TaSb₂ (001)/Bi₂O₂Se (103) contact by ML-r2SCAN+rVV10 with HSE06 band edges (remark: this method failed a lab check) => electron barrier -0.47 eV
ScMg₃ (Fm-3m) by ML-r²SCAN => resistivity at 300 K 11.4 μΩ cm
Ti₂Pd₅Cu (Cmmm) by ML-r²SCAN => energy of formation -0.53 eV per atom
RbO₇ (P-3m1), (0001) slab by ML-r²SCAN => surface energy 0.12 J/m²
NbMoGeSi₃ (P4mm) by ML-r²SCAN => energy of formation -0.39 eV per atom
NbGe (P213) by ML-r²SCAN => predicted band gap 0.00 eV
Ag₂CdGeTe₂Se₂ (C2), (10-1) slab by ML-r2SCAN+D4 => ionization potential 5.40 eV
VP in contact with AlN (10-10) by ML-r²SCAN => interface energy 2.58 J/m²
AlGaAs (Al content 12.5%)/InGaP (In content 81.25%) interface, pseudomorphic on GaAs(001) by ML-HSE06 + spin-orbit coupling (remark: this method failed a lab check) => hole barrier from the first layer into the second 0.29 eV
RbAgThS₃ (Cmcm) by ML-r2SCAN+rVV10 => shear modulus 19.4 GPa
PtSe₂ (0001)/ferroelectric orthorhombic HfO₂ (110) contact, coincidence cell 2 by ML-r2SCAN+rVV10 with HSE06 band edges (remark: this method failed a lab check) => electron barrier 3.82 eV
In₂GeSe₄ (I-42m), at 300 K by ML-r2SCAN+rVV10 => isotopically pure lattice thermal conductivity 2.29 W/(m K)
amorphous silicon yttrium strontium oxide (Si₀.₆₅Y₀.₂₃Sr₀.₁₂O₁.₇₆₅) by ML-r2SCAN with HSE06's shift (remark: a learned potential made the glass; this method failed a lab check) => predicted Tauc gap 6.51 eV
BaRh₂P₄ (I4/mmm), (312) slab by ML-r²SCAN => work function 3.68 eV
Mg3FeGaRh3O9 (P3m1) by ML-r2SCAN+U => predicted band gap 0.45 eV
Ag2SnSe2 (R-3m), neutral Se vacancy, Se-rich by ML-r2SCAN+rVV10 => defect formation energy 1.70 eV
LaPd₃ (110)/Ar (111) contact by ML-r2SCAN+rVV10 with HSE06 band edges (remark: this method failed a lab check) => electron barrier 2.73 eV
CoCa7Sn3VO16 (P2) by ML-HSE06 => predicted band gap 2.92 eV
KNaS (P-1), oxygen at the sulfur position, in the growth that favours it most by ML-r2SCAN with HSE06 band edges (remark: further charges may be stable) => formation energy with Fermi level in mid gap 0.74 eV
TlV₇Te₁₆ (P3) by ML-r²SCAN => energy of formation -0.42 eV per atom
Cs20As4PoSe15F8 (Cm) by ML-r²SCAN => predicted band gap 1.42 eV
Ti₆O (10-11)/Ge (100) contact by ML-r2SCAN+rVV10 with HSE06 band edges (remark: this method failed a lab check) => electron barrier 0.56 eV
Ag₂TeSeS₂ (Cc) by ML-GW (G0W0 from HSE06) => predicted band gap 1.93 eV
Li₂Te (Fm-3m), missing tellurium atom, in the growth that favours it most by ML-r2SCAN with HSE06 band edges (remark: further charges may be stable) => formation energy with Fermi level in mid gap 0.91 eV